Estimates from a network trained on simulations.

ML-r2SCAN+rVV10 predicts that glassy Se$_{0.92}$In$_{0.08}$ (remark: a learned potential made the glass) has a density of 4.47 g/cm³.
ML-r2SCAN+rVV10 predicts that amorphous Ta73Ti23Ba4 oxide (remark: a learned potential made the glass) has a density of 6.83 g/cm³.
ML-r2SCAN+rVV10 predicts that glassy Se$_{0.73}$Ga$_{0.27}$ (remark: a learned potential made the glass) has a density of 4.53 g/cm³.
ML-r2SCAN+rVV10 gives amorphous Ge10Te75As15 (remark: a learned potential made the glass) a density of 5.45 g/cm³.
ML-r2SCAN gives melt-quenched amorphous Fe$_{0.87}$P$_{0.07}$Si$_{0.06}$ (remark: a learned potential made the glass) a density of 7.27 g/cm³.
ML-r2SCAN predicts that glassy Co$_{0.43}$S$_{0.24}$B$_{0.2}$Ta$_{0.13}$ (remark: a learned potential made the glass) has a density of 8.39 g/cm³.
ML-r2SCAN gives amorphous Ca42Zr46B5P7 (remark: a learned potential made the glass) a density of 3.43 g/cm³.
ML-r2SCAN+rVV10 predicts that glassy Te$_{0.57}$Al$_{0.28}$Ti$_{0.15}$O$_{1.86}$ (remark: a learned potential made the glass) has a density of 4.73 g/cm³.
ML-r2SCAN+rVV10 gives glassy TiTeO$_{x}$ (Ti:Te = 82:18) (remark: a learned potential made the glass) a density of 4.25 g/cm³.
ML-r2SCAN+rVV10 gives amorphous Si80Ni11Bi9 oxide (remark: a learned potential made the glass) a density of 2.95 g/cm³.
ML-r2SCAN+rVV10 gives glassy Si$_{0.38}$Ge$_{0.35}$P$_{0.27}$O$_{2.13}$ (remark: a learned potential made the glass) a density of 2.87 g/cm³.
ML-r2SCAN+rVV10 predicts that glassy Te$_{0.58}$Zr$_{0.16}$Mg$_{0.14}$Nb$_{0.12}$O$_{1.92}$ (remark: a learned potential made the glass) has a density of 5.14 g/cm³.
ML-r2SCAN+rVV10 predicts that amorphous Sn81In15Si4 oxide (remark: a learned potential made the glass) has a density of 6.47 g/cm³.
ML-r2SCAN gives melt-quenched amorphous Fe-Ta (30 at.% Ta, balance Fe) (remark: a learned potential made the glass) a density of 11.45 g/cm³.
ML-r2SCAN+rVV10 gives glassy Ta$_{0.61}$Si$_{0.32}$Sn$_{0.07}$O$_{2.3}$ (remark: a learned potential made the glass) a density of 5.77 g/cm³.
ML-r2SCAN+rVV10 gives glassy Sn$_{0.42}$Zn$_{0.38}$Si$_{0.2}$O$_{1.62}$ (remark: a learned potential made the glass) a density of 5.40 g/cm³.
ML-r2SCAN predicts that melt-quenched amorphous Fe$_{0.57}$Nb$_{0.18}$B$_{0.15}$Si$_{0.1}$ (remark: a learned potential made the glass) has a density of 7.33 g/cm³.
ML-r2SCAN+rVV10 gives amorphous Ge32Si13Te26Se29 (remark: a learned potential made the glass) a density of 4.61 g/cm³.
ML-r2SCAN+rVV10 predicts that glassy K$_{0.49}$Se$_{0.37}$Ge$_{0.14}$ (remark: a learned potential made the glass) has a density of 3.74 g/cm³.
ML-r2SCAN+rVV10 gives amorphous Al45Na28Mg27 oxide (remark: a learned potential made the glass) a density of 2.73 g/cm³.
ML-r2SCAN+rVV10 predicts that amorphous Si63B37 oxynitride with 47% N (remark: a learned potential made the glass) has a density of 2.38 g/cm³.
ML-r2SCAN+rVV10 gives amorphous Co59Sc41 oxynitride with 9% N (remark: a learned potential made the glass) a density of 4.77 g/cm³.
ML-r2SCAN+rVV10 predicts that glassy Sn$_{0.46}$Ga$_{0.4}$Ge$_{0.14}$O$_{1.8}$ (remark: a learned potential made the glass) has a density of 5.86 g/cm³.
ML-r2SCAN+rVV10 predicts that amorphous Sc70B30 oxynitride with 80% N (remark: a learned potential made the glass) has a density of 3.45 g/cm³.
ML-r2SCAN+rVV10 gives glassy Se$_{0.84}$Ge$_{0.1}$Ga$_{0.06}$ (remark: a learned potential made the glass) a density of 4.27 g/cm³.
ML-r2SCAN+rVV10 predicts that amorphous La67As33 oxide (remark: a learned potential made the glass) has a density of 5.72 g/cm³.
ML-r2SCAN+rVV10 predicts that glassy Nb$_{0.39}$W$_{0.34}$S$_{0.27}$ (remark: a learned potential made the glass) has a density of 10.79 g/cm³.
ML-r2SCAN+rVV10 gives glassy Se$_{0.56}$Ga$_{0.22}$Si$_{0.22}$ (remark: a learned potential made the glass) a density of 4.04 g/cm³.
ML-r2SCAN+rVV10 predicts that glassy S$_{0.48}$Bi$_{0.33}$Hf$_{0.19}$ (remark: a learned potential made the glass) has a density of 7.32 g/cm³.
ML-r2SCAN predicts that amorphous Al62Ta21Ni11B6 (remark: a learned potential made the glass) has a density of 6.89 g/cm³.
ML-r2SCAN+rVV10 gives (ZrO₂)₀.₆₅₂(Ta₂O₅)₀.₁₂₄(SiO₂)₀.₂₂₅ glass (remark: a learned potential made the glass) a density of 5.45 g/cm³.
ML-r2SCAN+rVV10 predicts that amorphous Si52Bi31Pb17 oxide (remark: a learned potential made the glass) has a density of 5.66 g/cm³.